monoclinic Bi3InSn2Se8 (No. 12), C-for-Bi substitution / ML-HSE06 (remark: further charges may be stable) / transition level above valence band (0/-1): 0.10 eV